| formula | symmetry | system | theory | remark | result |
|---|---|---|---|---|---|
| 1L-antimonene in contact with PdBi2 | - | - | ML-r2SCAN+rVV10 with HSE06 band edges | this method failed a lab check | φ_Bn 0.55 eV |
| P63/mmc MoTe2(0001) on P63/mmc MoSe2(0001) | - | - | ML-r2SCAN+rVV10 with HSE06 band edges | - | band offset VBM(film) − VBM(substrate) 0.16 eV |
| β-Al0.75In0.5Ga0.75O3/β-Al1.5In0.5O3 heterojunction grown on β-Al1.25Ga0.75O3(001) | - | - | an ML model of a dielectric-dependent hybrid + spin-orbit coupling | this method failed a lab check | band offset CBM(second layer) − CBM(first layer) 0.85 eV |
| amorphous Ge47Si8Te25Se20 | - | - | ML-r2SCAN+D3 | a learned potential made the glass | predicted E_g excluding tail states 1.17 eV |
| Zn5O4F2 | Cm, No. 8 | - | ML-HSE06 | - | high-frequency dielectric constant ε_∞ 3.20 |
| copper chromium disulfide | R3m, No. 160 | (11-20) face, from the bulk band edges | ML-HSE06 | - | ionisation energy 5.90 eV |
| Sr12Sm5Mg2Pt5 | Pm, No. 6 | - | ML-r2SCAN | 4f levels left out | predicted energy gap 0.00 eV |
| film of In (101) on K-terminated KMgF3 (001) | - | - | ML-r2SCAN+rVV10 with HSE06 band edges | - | φ_Bn 4.47 eV |
| Pr2Nd4Ti4Ge2O21 | P2_1, No. 4 | - | ML-r2SCAN | - | E_form -3.32 eV atom⁻¹ |
| 1L-ZrNCl in contact with Ta (111) | - | - | ML-r2SCAN+rVV10 | - | rigid work of separation 0.99 J/m2 |
| copper(II) metaphosphate | P-1, No. 2 | (100) face | ML-r2SCAN | - | surface energy 0.32 J/m2 |
| MnHf7O16 | P2/m, No. 10 | (201) face | an ML model of the study of adsorption in HSE06 (starting from r2SCAN's structures) | - | HSE06-calculated sulfur adsorption energy ΔE_S 0.34 eV |
| ScCu/Si (110) contact | - | - | ML-r2SCAN with HSE06 band edges | this method failed a lab check | φ_Bn 0.27 eV |
| Y3PaTa2O12 | P-1 | neutral Y vacancy, Y-rich | ML-r2SCAN | - | energy of formation 14.11 eV |
| BaNb2VS4 | I222, No. 23 | - | ML-r2SCAN | without LO-TO splitting | top zone-centre optical mode 391 cm-1 |
| CsNaTl2I8 | I-4, No. 82 | - | ML-r2SCAN+rVV10 | - | average electron effective mass 0.60 m0 |
| Ta2C on GaAs(001) | - | - | ML-r2SCAN with HSE06 band edges | this method failed a lab check | φ_Bn 0.48 eV |
| YHfRh2 | P4/mmm, No. 123 | - | ML-r2SCAN | - | plasma energy ħω_p 5.22 eV |
| DyY3Re2C4 | P4mm, No. 99 | (112) face | ML-r2SCAN | - | work function Φ 3.21 eV |
| HfZr3Ni4F24 | P-3, No. 147 | - | ML-r2SCAN | - | average electron effective mass 35 m0 |
| aluminium selenate | R-3, No. 148 | (10-11) face | ML-r2SCAN | - | surface energy 0.62 J/m2 |
| Cr7Ni5 | Cmmm, No. 65 | (201) face | ML-r2SCAN | - | E_ads(H) from r2SCAN -0.90 eV |
| TaCrNi14 | P4/mmm, No. 123 | (001) face | ML-r2SCAN | - | surface energy 2.44 J/m2 |
| GeSiAsP | P3m1, No. 156 | - | ML-r2SCAN+rVV10 | - | E_form -0.09 eV atom⁻¹ |